ML estimates for known or invented materials (not calculations)

Calculations on Cu(111) on LiNbO3(11−20) (lithium niobate structure) with ML-r2SCAN+rVV10 with HSE06 band edges yield an electron barrier of 0.84 eV.
Calculations on Pb(111) on a BeAl<sub>2</sub>O<sub>4</sub>(101) substrate with ML-r2SCAN+rVV10 with HSE06 band edges yield an electron barrier of 4.52 eV.